Surrogate-model predictions for known or invented materials:

When melt-quenched amorphous Sr₀.₃₉Si₀.₃₄Al₀.₁₉Ta₀.₀₈O₁.₅₆ is calculated with an ML model of a learned potential, the density ρ is 3.86 g cm⁻³. We ran an ML model of a learned potential on melt-quenched amorphous Se₀.₇₄Sb₀.₁₆Ge₀.₁ and found that its density ρ is 4.57 g cm⁻³.